Calculated results with some random noise added

| Formula | Space group | Case | Theory | Result |
|---|---|---|---|---|
| HfZrO4 | Pc | nearest-neighbour configuration of the W-on-Hf substitution and Sc on the Hf sublattice, an ordered alloy | approximate HSE06 | neutral-state association energy 2.85 eV |
| 4H-SiC | - | B on C's site next to a vacancy of C | approximate HSE06 | position of the +1/0 level above the VBM 1.9 eV |
| diamond cubic Si | Fd-3m | N_Si-N_i complex | approximate HSE06 | association energy for N_Si(0) + N_i(0) → N_Si–N_i(0) 2.55 eV |
| monoclinic HfO2 | - | one Ti atom in place of a host Hf atom immediately neighbouring the O_i defect | approximate HSE06 | energy lowering upon pairing, Ti_Hf(-1) + O_i(-2) → Ti_Hf–O_i(-3) -0.07 eV |